Cu₄Au₂Al (Cmmm, no. 65) by ML-r²SCAN → interband ε2 (1.5 eV) 18.9